# Neural-network predictions for known or invented materials

ML-r2SCAN+rVV10 with HSE06 band edges run on GaAs (P63mc), interstitial Ga (remark: further charges may be stable) finished: (0/+1) level relative to the valence band maximum = 1.36 eV
ML-r2SCAN with HSE06 band edges run on ScP/diamond(110) contact (remark: this method failed a lab check) finished: E_c − E_F at the interface = 4.18 eV
ML-DFT-r2SCAN run on LaPd3/Si(111) contact, with segregated Sn finished: interfacial energy σ = -0.10 J m-2
ML-DFT-r2SCAN run on LaZn5Cu3Sn3Pt2 (I4/mmm) finished: E_f = -0.36 eV atom⁻¹
ML-r2SCAN+rVV10 with HSE06 band edges run on TiAl(101) deposited on ZnWO4(010) finished: E_c − E_F at the interface = 0.35 eV
ML-DFT-HSE06 run on CuHgBiPS2 (P21) finished: E_f = -0.20 eV atom⁻¹
ML-r2SCAN with HSE06 band edges run on NbSn2/Ge(111) contact (remark: this method failed a lab check) finished: E_c − E_F at the interface = 0.64 eV
ML-RPBE run on La2Ho2NiGe6Rh(10-1) slab (C2) finished: energy of nitrogen adsorption with the revised Perdew–Burke–Ernzerhof (RPBE) functional = -0.33 eV